Machine-learning estimates, not calculations

[ML-HSE06 hybrid DFT] 4H-SiC, complex formed by tellurium at the carbon position and scandium at the silicon position (remark: shallow levels aren't counted): (1+/1-) level relative to the valence band maximum = 2.86 eV
[ML-predicted HSE06 hybrid DFT] monoclinic ZrO2 (P21/c), Ga on Zr's site next to a vacancy of Zr (remark: shallow levels aren't counted): (1-/3-) level relative to the valence band maximum = 2.08 eV
[estimated HSE06 hybrid DFT] tetragonal rutile SnO2, complex formed by hafnium at the tin position and gallium at the tin position (remark: shallow levels aren't counted): (1+/0) level relative to the valence band maximum = 0.38 eV
[ML-HSE06 hybrid DFT] HfO2 (Pca21), interstitial Cu next to interstitial Cu (remark: shallow levels aren't counted): (4+/3+) level relative to the valence band maximum = 1.83 eV
[estimated HSE06 hybrid DFT] C (Fd-3m), Sn on C's site next to interstitial Li (remark: shallow levels aren't counted): (1+/0) level relative to the valence band maximum = 3.89 eV
[estimated HSE06 hybrid DFT] monoclinic Hf1 O4 Zr1 (Pc), complex formed by magnesium at the hafnium position and calcium at the zirconium position, an ordered alloy (remark: shallow levels aren't counted): (1-/2-) level relative to the valence band maximum = 1.32 eV
[ML-HSE06 hybrid DFT] Si2N2O (Cmc21), Cd on Si's site next to a vacancy of Si (remark: shallow levels aren't counted): (5-/6-) level relative to the valence band maximum = 5.17 eV
[ML-estimated HSE06 hybrid DFT] A-type La2O3, complex formed by manganese at an interstitial site and the lanthanum self-interstitial (remark: shallow levels aren't counted): (5+/4+) level relative to the valence band maximum = 2.16 eV